{"formula": "BaH4I2O10·2H2O", "sg": "C2/c", "xc": "ML-r2SCAN", "hole effective mass [m_e]": 14.2}
{"formula": "Na2SiO3", "sg": "Cmc21", "case": "at 300 K", "xc": "ML-r2SCAN", "isotopically pure lattice thermal conductivity [W m-1 K-1]": 5.6}
{"formula": "AgBe2AlSe4", "sg": "I-42m", "case": "silver-on-beryllium antisite", "xc": "ML-HSE06", "remark": "further charges may be stable", "acceptor ionization energy (0/-) [eV]": 0.50}
{"formula": "a-Co–Nb–La–B (51 at.% Co, 5 at.% Nb, 5 at.% La and 39 at.% B)", "xc": "ML-r2SCAN", "remark": "a learned potential made the glass", "ΔEf [eV/atom]": -0.10}
{"formula": "1L WSSe (Se side down) supported on Ru(0001)", "xc": "ML-r²SCAN+rVV10", "work of adhesion W_adh for rigid separation [J m⁻²]": 1.27}
{"formula": "Ca2Ni2Ga3", "sg": "Cmcm", "case": "(010) surface plane", "xc": "an ML model of the study of adsorption in HSE06+D4 (starting from r²SCAN's structures)", "energy of adsorption of sulfur from D4-corrected HSE06 [eV]": -2.60}
{"formula": "TaNb2N5", "sg": "C2/m", "case": "paired Ta-on-N and N-on-Ta antisites, charge: 0", "xc": "ML-r2SCAN", "formation energy of a close antisite pair [eV]": 7.01}
{"formula": "amorphous Fe55P23Co22", "xc": "ML-r2SCAN", "remark": "a learned potential made the glass", "material density [g/cm3]": 7.32}
{"formula": "K2RhBr8", "sg": "C2/m", "xc": "ML-r2SCAN", "estimated electronic band gap [eV]": 0.15}
{"formula": "Zr2Nb2C3", "sg": "C2221", "xc": "ML-r2SCAN", "ρ(300 K) [micro-ohm cm]": 32.1}
{"formula": "GaSb/AlGaSb (Al content 25%) heterojunction, strained to InP (001)", "xc": "ML-HSE06 + SOC", "remark": "this method failed a lab check", "conduction band offset of Al0.25Ga0.75Sb with respect to GaSb [eV]": 0.02}
{"formula": "non-crystalline Al–Te–Se (45 at.% Al, 51 at.% Te and 4 at.% Se)", "xc": "ML-r²SCAN+rVV10", "remark": "a learned potential made the glass", "Young's modulus [GPa]": 34.7}
{"formula": "Ir2Ge3S3", "sg": "R-3", "case": "(2-1-16) surface plane", "xc": "ML-r²SCAN+rVV10", "E_vac − E_VBM [eV]": 5.11}
{"formula": "Mg(0001)/Ru-terminated RuSi(111) (caesium chloride structure)", "xc": "ML-r²SCAN+rVV10", "remark": "this method failed a lab check", "separation work [J m⁻²]": 2.29}
{"formula": "SrBaS2", "sg": "R-3m", "xc": "ML-r²SCAN and r²SCAN+rVV10", "total (electronic + ionic) dielectric constant": 11.5}
{"formula": "C7H3Cl2NO", "sg": "P-1", "xc": "ML-r²SCAN+rVV10", "enthalpy of formation [eV/atom]": -0.11}
{"formula": "Sc8Ge5Se", "sg": "I-4", "case": "(114) surface plane", "xc": "ML-r2SCAN", "specific surface energy [J m⁻²]": 1.25}
{"formula": "yttrium orthoniobate", "sg": "I41/a", "case": "point defect Y_Nb, in the growth limit that most favours this defect", "xc": "ML-r²SCAN with HSE06 band edges", "remark": "further charges may be stable", "formation energy (EF = Eg/2) [eV]": -0.20}
{"formula": "Cu3(CO3)2(OH)2", "sg": "P21/c", "xc": "ML-HSE06", "estimated electronic band gap [eV]": 3.83}
{"formula": "AlN(000-1) contacted by ErZn12", "xc": "ML-r²SCAN with HSE06 band edges", "remark": "this method failed a lab check; 4f levels left out", "Schottky barrier height for electrons [eV]": 3.12}
{"formula": "CdTe/MgSe0.25Te0.75 on CdTe(001)", "xc": "ML-HSE06 + SOC", "remark": "this method failed a lab check", "valence band offset of CdTe with respect to MgSe0.25Te0.75 [eV]": 0.65}
{"formula": "Gd7H18C6Br9", "sg": "R-3m", "xc": "ML-r²SCAN+rVV10", "hole effective mass [m_e]": 3.9}
{"formula": "Be4B on AlGaN2(000-1)", "xc": "ML-r²SCAN with HSE06 band edges", "remark": "this method failed a lab check", "Schottky barrier height for electrons [eV]": 1.39}
{"formula": "amorphous Si56Ge5Te39", "xc": "ML-r²SCAN+rVV10", "remark": "a learned potential made the glass", "ΔEf [eV/atom]": 0.10}